ML estimates (not calculations)

With ML-r²SCAN, we obtain for Y2TaVNiPd5 (P2_1/m) a solar absorptivity of the opaque material of 42.9 %.

With ML-r²SCAN, we obtain for AgSnCO6 (C2/c) a frequency of the highest longitudinal optical (LO) mode at the Γ point of 1268 1/cm.